# Neural-network predictions for possibly hypothetical materials

With ML-r²SCAN, we obtain for a Ba3Ni/a-HfO2 stack (remark: a learned potential made the glass) an unrelaxed work of separation of 2.34 J/m².
Calculations on an Au3Mg/a-ZrO2 stack, with 4.5 O/nm² at the interface with ML-r²SCAN (remark: a learned potential made the glass) yield an unrelaxed work of separation of 3.75 J/m².
With ML-r²SCAN, we obtain for crystalline HfW on amorphous ZrO2 with 4.5 O/nm² between them (remark: a learned potential made the glass) an unrelaxed work of separation of 4.04 J/m².
Calculations on a Ti3Re/a-Al2O3 stack, with 4.5 O/nm² at the interface with ML-r²SCAN (remark: a learned potential made the glass) yield an unrelaxed work of separation of 3.01 J/m².
Calculations on a Pt3La/a-HfO2 stack with ML-r²SCAN (remark: a learned potential made the glass) yield an unrelaxed work of separation of 2.49 J/m².
Calculations on a La3Zr/a-ZrO2 stack with ML-r²SCAN (remark: a learned potential made the glass) yield an unrelaxed work of separation of 3.82 J/m².
With ML-r²SCAN, we obtain for a Ru3Ti/a-ZrO2 stack, with 7 O/nm² at the interface (remark: a learned potential made the glass) an unrelaxed work of separation of 3.38 J/m².
Calculations on a Cd3Bi/a-HfO2 stack with ML-r²SCAN (remark: a learned potential made the glass) yield an unrelaxed work of separation of 0.51 J/m².
Calculations on a BaTa/a-HfO2 stack with ML-r²SCAN (remark: a learned potential made the glass) yield an unrelaxed work of separation of 2.33 J/m².
Calculations on a NiZr/a-HfO2 stack, with 7 O/nm² at the interface with ML-r²SCAN (remark: a learned potential made the glass) yield an unrelaxed work of separation of 3.61 J/m².
Calculations on MgTc on amorphous HfSiO4 with ML-r²SCAN (remark: a learned potential made the glass) yield an unrelaxed work of separation of 1.45 J/m².
Calculations on a Mn3Cd/a-ZrO2 stack with ML-r²SCAN (remark: a learned potential made the glass) yield an unrelaxed work of separation of 0.90 J/m².
With ML-r²SCAN, we obtain for an Y3Al/a-HfSiO4 stack (remark: a learned potential made the glass) an unrelaxed work of separation of 3.07 J/m².
Calculations on a crystalline NC/a-ZrO2 stack with ML-r²SCAN (remark: a learned potential made the glass) yield an unrelaxed work of separation of 2.05 J/m².
With ML-r²SCAN, we obtain for an AuTi/a-HfSiO4 stack (remark: a learned potential made the glass) an unrelaxed work of separation of 1.68 J/m².
Calculations on a C3V/a-HfO2 stack with ML-r²SCAN (remark: a learned potential made the glass) yield an unrelaxed work of separation of 1.37 J/m².
With ML-r²SCAN, we obtain for crystalline V3Mg on amorphous Al2O3 (remark: a learned potential made the glass) an unrelaxed work of separation of 3.18 J/m².
With ML-r²SCAN, we obtain for a largely disordered Zr3Rh/a-ZrO2 stack (remark: a learned potential made the glass) an unrelaxed work of separation of 4.33 J/m².
With ML-r²SCAN, we obtain for a GaRu/a-ZrO2 stack, with 4.5 O/nm² at the interface (remark: a learned potential made the glass) an unrelaxed work of separation of 2.58 J/m².
Calculations on a largely disordered CrHf/a-Al2O3 stack with ML-r²SCAN (remark: a learned potential made the glass) yield an unrelaxed work of separation of 4.17 J/m².
Calculations on Au3Os on amorphous ZrO2 with ML-r²SCAN (remark: a learned potential made the glass) yield an unrelaxed work of separation of 0.66 J/m².
Calculations on a GaZr/a-ZrO2 stack with ML-r²SCAN (remark: a learned potential made the glass) yield an unrelaxed work of separation of 2.73 J/m².
Calculations on a crystalline Cr3Pt/a-Al2O3 stack, with 4.5 O/nm² at the interface with ML-r²SCAN (remark: a learned potential made the glass) yield an unrelaxed work of separation of 1.83 J/m².
Calculations on a Pd3Be/a-HfO2 stack with ML-r²SCAN (remark: a learned potential made the glass) yield an unrelaxed work of separation of 1.67 J/m².
With ML-r²SCAN, we obtain for a crystalline PbWN2/a-HfSiO4 stack, with 2 O/nm² at the interface (remark: a learned potential made the glass) an unrelaxed work of separation of 1.49 J/m².
With ML-r²SCAN, we obtain for Pt3Mn on amorphous HfSiO4 (remark: a learned potential made the glass) an unrelaxed work of separation of 0.94 J/m².
With ML-r²SCAN, we obtain for a Bi3Sc/a-ZrO2 stack (remark: a learned potential made the glass) an unrelaxed work of separation of 1.49 J/m².
Calculations on an AuBa/a-ZrO2 stack with ML-r²SCAN (remark: a learned potential made the glass) yield an unrelaxed work of separation of 2.09 J/m².
Calculations on a crystalline TiW/a-ZrO2 stack, with 4.5 O/nm² at the interface with ML-r²SCAN (remark: a learned potential made the glass) yield an unrelaxed work of separation of 4.03 J/m².
Calculations on Sb3Pt on amorphous ZrO2 with 7 O/nm² between them with ML-r²SCAN (remark: a learned potential made the glass) yield an unrelaxed work of separation of 2.33 J/m².
Calculations on crystalline VC on amorphous HfO2 with ML-r²SCAN (remark: a learned potential made the glass) yield an unrelaxed work of separation of 1.23 J/m².
Calculations on crystalline IrTa on amorphous Al2O3 with 4.5 O/nm² between them with ML-r²SCAN (remark: a learned potential made the glass) yield an unrelaxed work of separation of 2.82 J/m².